Estimated by a model fitted to DFT

{"compound": "R-3m PdCoO2(0001)/Fm-3m Mg2Sn(111) junction", "method": "surrogate r2SCAN+rVV10", "remark": "this method failed a lab check: work of separation", "work of separation [J/m^2]": 3.13}
{"compound": "Fm-3m Ag(100)/Pa-3 PtP2(100) junction", "method": "surrogate r2SCAN+rVV10", "remark": "this method failed a lab check: work of separation", "work of separation [J/m^2]": 2.05}